To the reader: each result here is what a machine-learned model estimates the named functional would give, not a calculation or measurement. Some random noise has been added.

Result for an interstitial Al atom added to a vacancy whose nearest neighbours include one Zn in diamond-cubic germanium (remark: all defects neutral), surrogate HSE06 hybrid DFT level, interstitial-to-cluster binding energy: 4.8 eV.
For an interface holding a sheet density of 8.9e14 C atoms per cm² between Ir(001) and RuO₂(110) (remark: not checked against measurements), the impurity-modified work of separation at the surrogate r2SCAN meta-GGA level of theory is 2.2 J m-2.
According to surrogate r²SCAN+rVV10, the relaxed separation work (lower of the values for leaving the impurity on the film or on the substrate) for Sr(111) on TaN-terminated Ta₂N(1̄21̄1) with Mg at a dose of 1.4e15 cm^-2 between them (remark: this method has passed no lab check, and failed one on pairs that react) equals about 1.17 J m-2.
System: Sn on a host lattice site at the Si(110) face beneath a layer of V₃Si (remark: an idealized interface); functional: surrogate r2SCAN meta-GGA; interface segregation energy (lowest-energy interface site minus semiconductor bulk site): 0.1 eV.
With surrogate r2SCAN meta-GGA, the interfacial dopant segregation energy for a single Ag interstitial sitting between the Cr film and the Si(111) surface (remark: an idealized interface) is -2.33 eV.
For the Pt(111)/SrMoO₄(001) junction incorporating a sheet density of 1.0e15 F atoms per cm² (remark: not checked against measurements), the work of adhesion (energy per area to part the interface into relaxed surfaces, leaving the impurity where the energy is lower) expected from surrogate r2SCAN meta-GGA is 0.82 J m-2.
Surrogate r²SCAN+rVV10 predicts the impurity-modified work of separation for Cu(111)/baddeleyite-structured HfO₂(111) with 2/3 ML of B between film and substrate (remark: this method failed a lab check: a work of adhesion's change between two substrates) to be 1.1 J m-2.
In the case of substitutional Zn on the Si site at the interface of Si(111) with an overlayer of Pt (remark: an idealized interface), the dopant segregation energy (best interface site relative to the semiconductor interior, negative if the interface is preferred) from surrogate r2SCAN meta-GGA is about -2.0 eV.
For fluorine incorporated on the oxygen sublattice adjacent to gold in an interstitial position (F_O–Auᵢ) in alpha-Al₂O₃ (R3̄c), the association energy (neutral pair from neutral constituents, isolated defects minus complex) at the surrogate HSE06 hybrid DFT level of theory is about 3.4 eV.
Note that the surrogate HSE06 hybrid DFT binding energy (positive if they attract) (between neutral defects) for the F-Cl pair (F_P–Cl_P) in gallium(III) phosphide (GaP) is 1.24 eV.
Here the vacancy-dopant cluster binding energy (amount by which the neutral cluster lies below all its isolated neutral parts) for a single SbAl3V defect in germanium (Ge) is given by surrogate HSE06 hybrid DFT as 2.97 eV.
The interfacial work of separation (both surfaces relaxed, impurity retained by the one that binds it more strongly) that surrogate r2SCAN meta-GGA assigns to a layer of Ag(001) on a substrate of tetragonal zirconia-structured ZrO₂(101) with 10.3 C atoms per square nanometre sandwiched between them (remark: not checked against measurements) is 0.7 J m-2.
The surrogate HSE06 hybrid DFT data give the sequential binding energy (energy with which the preformed neutral cluster holds one further neutral interstitial) for the Ta_i defect bound to a cluster of three Sn substituted next to a vacancy in diamond-cubic germanium (Fd-3m, #227) as about 2.5 eV.
Based on surrogate HSE06 hybrid DFT, the defect binding energy (pair and separate parts all uncharged, positive means bound) for a complex of C substituting for S and the Cd-on-W substitution at nearest-neighbour separation in single-layer WS₂ is estimated at 1.6 eV.
With exchange and correlation described by surrogate r2SCAN meta-GGA, the bulk-to-interface transfer energy (dopant energy at the best interface site minus that in the semiconductor) for the Cl_i defect at the WGe₂/Si(110) interface (remark: an idealized interface) is -3.8 eV.
Surrogate r2SCAN meta-GGA puts the interfacial work of separation for the interface between Al(001) and LiF(001) containing S at 1 monolayer coverage (remark: not checked against measurements) at 0.06 J m-2.
